Rough figures, taken from calculations and perturbed at random

With approximate HSE06, we obtain for the zinc–zinc complex (Zn_{Ga}–Zn_{Ga}) in β-Ga2O3 (space group C2/m) an E_bind for neutral pair from neutral constituents (> 0 is attractive) of 1.11 eV. With approximate r2SCAN, we obtain for vacancy-assisted diffusion of substitutional beryllium on boron sites in zinc-blende BN (-4 charge state) (remark: The guest and the vacancy have formal charges of one sign, so they may repel, and be kept together only by the definition) an energy barrier for three-dimensional migration of 3.48 eV. With approximate HSE06, we obtain for the barium–hydrogen complex (Ba_{Hf}–H_{i}) in monoclinic HfO2 a (-1/-3) charge transition level below the CBM of 1.03 eV. With approximate HSE06, we obtain for the cadmium–phosphorus complex (Cd_{In}–P_{In}) in InP an E_bind for n-type limit, E_F = E_c (> 0 is attractive) of 0.22 eV. Calculations on the sulfur–tin complex (S_{Si}–Sn_{Si}) in Si with approximate HSE06 yield an E_bind for neutral pair from neutral constituents (> 0 is attractive) of 0.17 eV. With approximate HSE06, we obtain for Mg on Hf's site next to Y on Zr's site in HfZrO4 (space group Pc) (an ordered alloy) (remark: the host may rearrange around Mg_Hf–Y_Zr(+1); the host may rearrange around Mg_Hf–Y_Zr(0)) a (+1/0) charge transition level above the VBM of 1.64 eV. With approximate HSE06, we obtain for the hafnium–nitrogen complex (Hf_{In}–N_{O}) in c-In2O3 (remark: Hf_In–N_O(+3) has rearranged away from the named sites) an E_bind for Hf_{In} (q = +1) + N_{O} (q = +2) -> (Hf_{In}–N_{O}) (q = +3) (> 0 is attractive) of -0.51 eV. Calculations on vacancy-assisted diffusion of substitutional tin on silver sites in Ag with approximate r2SCAN yield an energy barrier for three-dimensional migration of 0.88 eV. Calculations on vacancy-assisted diffusion of substitutional magnesium on niobium sites in Nb with approximate r2SCAN yield an energy barrier for three-dimensional migration of 0.93 eV. Calculations on Ge on C's site next to Mg on C's site in C (space group Fd-3m) with approximate HSE06 yield an E_bind for Ge_{C} (q = 0) + Mg_{C} (q = -1) -> (Ge_{C}–Mg_{C}) (q = -1) (> 0 is attractive) of 0.31 eV. Calculations on Al on Zr's site next to N on O's site in monoclinic ZrO2 (space group P21/c) with approximate HSE06 (remark: Al_Zr–N_O(+6) has rearranged away from the named sites; Al_Zr–N_O(+6) may not be converged; Al_Zr–N_O(+4) has rearranged away from the named sites) yield a (+6/+4) charge transition level above the VBM of 0.34 eV. With approximate HSE06, we obtain for N on O's site next to N on O's site in ZrSiO4 (space group I41/amd) an E_bind for neutral pair from neutral constituents (> 0 is attractive) of 1.38 eV. Calculations on the magnesium–nitrogen complex (Mg_{Sc}–N_{O}) in C-type Sc2O3 with approximate HSE06 (remark: Mg_Sc–N_O(+4) can rearrange into a lower defect; the host may rearrange around Mg_Sc–N_O(+4)) yield a (+4/+3) charge transition level below the CBM of 4.91 eV. With approximate HSE06, we obtain for the boron–silicon complex (B_{Si}–Si_{Hf}) in HfSiO4 (space group I4_1/amd) (remark: the host may rearrange around B_Si–Si_Hf(+2)) a (+2/0) charge transition level above the VBM of 0.92 eV. With approximate HSE06, we obtain for the magnesium–vacancy complex (Mg_{Zn}–V_{Zn}) in InGaZnO4 (space group P2/m) (ordered mixed crystal) (remark: the host may rearrange around Mg_Zn–v_Zn(+1); a lower state of Mg_Zn–v_Zn(+1) may be missing) a (+1/-2) charge transition level below the CBM of 1.78 eV. With approximate HSE06, we obtain for the silicon–silicon complex (Si_{Al}–Si_{Al}) in theta-Al2O3 an E_bind for Si_{Al} (q = -1) + Si_{Al} (q = +1) -> (Si_{Al}–Si_{Al}) (q = 0) (> 0 is attractive) of 1.41 eV. Calculations on S migration by the interstitial mechanism in SnO2 (space group P42/mnm) (rutile, charge +2) with approximate r2SCAN yield a ΔE_m ([0 0 1] direction) of 1.39 eV. Calculations on the sulfur–tellurium complex (S_{P}–Te_{P}) in GaP with approximate HSE06 (remark: the host may rearrange around S_P–Te_P(0)) yield a (+2/0) charge transition level above the VBM of 1.76 eV. Calculations on platinum diffusing interstitially in ZnTe (neutral) with approximate r2SCAN yield an energy barrier for three-dimensional migration of 0.01 eV. With approximate HSE06, we obtain for the nitrogen–strontium complex (N_{O}–Sr_{La}) in hexagonal La2O3 (space group P-3m1) (remark: the host may rearrange around N_O–Sr_La(+1); the host may rearrange around N_O(+2)) an E_bind for N_{O} (q = +2) + Sr_{La} (q = -1) -> (N_{O}–Sr_{La}) (q = +1) (> 0 is attractive) of 0.06 eV. Calculations on phosphorus diffusing interstitially in α-quartz SiO2 (-1 charge state) with approximate HSE06 yield a ΔE_m ([0 0 1] direction) of 0.86 eV. With approximate HSE06, we obtain for vacancy-assisted diffusion of substitutional germanium on silicon sites in 3C-SiC (-1 charge state, unpaired electrons: 3) (remark: If the spin changes on the way, to 1 unpaired electrons, the barrier in r2SCAN could be as low as 3.52 eV; If the spin changes on the way, to 1 unpaired electrons, the barrier in HSE06 could be as low as 3.47 eV) an energy barrier for three-dimensional migration of 3.38 eV. Calculations on hafnium diffusing interstitially in fluorite-type CaF2 (+2 charge state, unpaired electrons: 2) with approximate r2SCAN yield an energy barrier for three-dimensional migration of 2.72 eV. With approximate HSE06, we obtain for the silicon–nitrogen complex (Si_{Ga}–N_{i}) in GaN an E_bind for E_F = E_v + E_g/2 (> 0 is attractive) of -0.09 eV. Calculations on vacancy-assisted diffusion of substitutional rhenium on iridium sites in Ir with approximate r2SCAN yield an energy barrier for three-dimensional migration of 3.39 eV. With approximate HSE06, we obtain for the vacancy–hydrogen complex (V_{Al}–H_{i}) in AlN a (-1/-2) charge transition level above the VBM of 2.29 eV. With approximate HSE06, we obtain for the arsenic–fluorine complex (As_{Si}–F_{i}) in zinc-blende SiGe (ordered mixed crystal) (remark: F_i can rearrange into a lower defect) an E_bind for As_{Si} (q = +1) + F_{i} (q = -1) -> (As_{Si}–F_{i}) (q = 0) (> 0 is attractive) of 0.45 eV. Calculations on O on N's site next to O on N's site in Si2N2O (space group Cmc21) with approximate HSE06 (remark: the host may rearrange around O_N–O_N(0)) yield an E_bind for neutral pair from neutral constituents (> 0 is attractive) of 2.09 eV. Calculations on the boron–titanium complex (B_{Mg}–Ti_{Mg}) in MgO with approximate HSE06 (remark: B_Mg–Ti_Mg can rearrange into a lower defect) yield an E_bind for B_{Mg} (q = +1) + Ti_{Mg} (q = +2) -> (B_{Mg}–Ti_{Mg}) (q = +3) (> 0 is attractive) of -0.33 eV. With approximate HSE06, we obtain for the carbon–phosphorus complex (C_{Si}–P_{Si}) in beta-Si3N4 a (+1/0) charge transition level below the CBM of 2.77 eV. With approximate r2SCAN, we obtain for Sb migration by the interstitial mechanism in SrTiO3 (space group I4/mcm) (tetragonal, charge +3) (remark: At the highest saddle the closed shell isn't the lowest electronic state) an energy barrier for three-dimensional migration of 2.38 eV. Calculations on boron diffusing interstitially in AlAs (-1 charge state) with approximate r2SCAN yield an energy barrier for three-dimensional migration of 0.82 eV.